According to ML-HSE06 + SOC, the Al<sub>0.0625</sub>Ga<sub>0.9375</sub>As/AlAs heterojunction on a (001) Si<sub>0.90625</sub>Sn<sub>0.09375</sub> substrate (remark: this method failed a lab check) has a hole barrier from the first layer into the second of 0.55 eV.

At the ML-r²SCANh level, Cd2V2O7 in Fd-3m shows an estimated band gap of 2.17 eV.

According to ML-RPBE, a (201)-oriented surface of IrZnAg<sub>4</sub> in Pnma, no. 62 has a surface energy of 0.79 J/m².

According to ML-r²SCAN, Pt<sub>3</sub>Zn deposited on AlN (0001) has an interface energy of 1.56 J/m².

According to ML-r²SCAN+rVV10, Ga<sub>7</sub>Se<sub>10</sub> in C2, no. 5 has a bulk modulus of 33.4 GPa.

At the ML-r²SCAN level, amorphous Al<sub>2</sub>O<sub>3</sub> covered by Y (remark: a learned potential made the glass) shows a unrelaxed work of separation of 4.11 J/m².

According to ML-DD-RSH-CAM, Tb on Ag's site in Mn2Cu2AgAs4P3Se6 in P21 (remark: further charges may be stable; 4f levels left out) has a transition level above valence band (+1/0) of 1.11 eV.

According to ML-r²SCAN, Zn<sub>2</sub>NiMgLa<sub>4</sub> in R-3m, no. 166 has a shear modulus of 17.7 GPa.

According to ML-r²SCAN, the (110) surface of Ho3Ti16PtN19O in Pm-3m has a work function of 3.04 eV.

According to ML-r²SCAN, MnAs2S6 in C2/c has a formation energy of -0.26 eV per atom.

At the ML-r²SCAN level, amorphous HfO<sub>2</sub> covered by crystalline HfTaN<sub>2</sub>, with 7 O/nm² at the interface (remark: a learned potential made the glass) shows a unrelaxed work of separation of 5.05 J/m².

According to ML-r²SCAN, the (041) surface of ThMnB4 in Pbam has a surface energy of 2.12 J/m².

At the ML-r²SCAN+rVV10 with HSE06 band edges level, P63mc InN(0001)A on P-421m AgYTe2(100), fit 2 shows a valence offset (film less substrate) of -1.10 eV.

At the ML model of a dielectric-dependent hybrid + SOC level, the PbHfO<sub>3</sub>/LaGa<sub>0.25</sub>Sc<sub>0.75</sub>O<sub>3</sub> heterojunction on a (001) NdScO<sub>3</sub> substrate (remark: this method failed a lab check) shows a hole barrier from the first layer into the second of 0.85 eV.

According to ML-r²SCAN+rVV10, amorphous Te31Ge19Se50 (remark: a learned potential made the glass) has a density of 4.69 g/cm³.

At the ML-r²SCAN+rVV10 level, Na<sub>2</sub>Sr<sub>2</sub>Ge<sub>3</sub> in C2/m, no. 12 shows a formation energy of -0.44 eV per atom.

According to ML-r²SCAN, a (103)-oriented surface of SnRu<sub>4</sub>Ta<sub>2</sub>Ge in I4<sub>1</sub>/amd, no. 141 has a surface energy of 1.84 J/m².

At the ML-r²SCAN level, MgHf<sub>2</sub>C in P6<sub>3</sub>/mmc, no. 194 shows a phonon-limited resistivity at 300 K of 20.5 μΩ cm.

According to ML-r²SCAN+U, V/Ba site exchange in VBaO<sub>3</sub> in C222<sub>1</sub>, no. 20 (charge: 0) has an energy to exchange two nearby atoms of 5.18 eV.

At the ML-r²SCAN level, a neutral Ti-site vacancy in ReTiSi in P-62m, no. 189 (under titanium-rich conditions) shows a formation energy of 4.54 eV.

At the ML-r²SCAN level, a (110)-oriented surface of Zn<sub>2</sub>Be<sub>4</sub>La<sub>3</sub>LiNa<sub>2</sub>H<sub>24</sub> in P2<sub>1</sub>/m, no. 11 (from the bulk band edges) shows an ionization energy of 6.00 eV.

According to ML-r²SCAN, BeB<sub>2</sub>C<sub>2</sub> in Pmmn, no. 59 has a mean lattice thermal conductivity with one isotope of each element at 300 K by the Boltzmann equation in r2SCAN of 146 W/(m K).

At the ML-r²SCAN+rVV10 level, monolayer ZrSe2 on Sb(01-12) shows a unrelaxed work of separation of 0.36 J/m².

At the ML-RPBE level, a (113)-oriented surface of InNiFe<sub>2</sub>N in P4/mmm, no. 123 shows an adsorption energy of N by RPBE of 0.00 eV.

According to ML-r²SCAN with HSE06 band edges, NbPtSi deposited on BP (001) (remark: this method failed a lab check) has an electron barrier of 1.26 eV.

At the ML-HSE06 + SOC level, the CdSe/InAs<sub>0.625</sub>P<sub>0.375</sub> heterojunction on a (001) ZnTe substrate (remark: this method failed a lab check) shows an electron barrier from the first layer into the second of -0.09 eV.

At the ML-r²SCAN+rVV10 level, VBr<sub>2</sub> in bilayer form (remark: this method failed a lab check) shows a work of separation of 0.205 J/m².

According to ML-r²SCAN with hybrid band edges, amorphous Si<sub>0.8</sub>Ca<sub>0.2</sub>O<sub>1.8</sub> on 4H-SiC (remark: a learned potential made the glass; this method failed a lab check) has an electron barrier of 2.58 eV.

According to ML-r²SCAN with HSE06 band edges, Hf<sub>5</sub>Ge<sub>3</sub> deposited on GaN (0001) (remark: this method failed a lab check) has an electron barrier of 0.42 eV.

According to ML-r²SCAN, V<sub>3</sub>NbTiAsC<sub>2</sub> in Cm, no. 8 has a bulk modulus of 215 GPa.

According to ML-r²SCAN, Ni3Zr on amorphous HfSiO4 (remark: a learned potential made the glass) has a unrelaxed work of separation of 1.72 J/m².

According to ML-r²SCAN, Pd<sub>16</sub>Zn<sub>3</sub>Hf<sub>3</sub>La<sub>6</sub> in R-3m, no. 166 has a shear modulus of 36.8 GPa.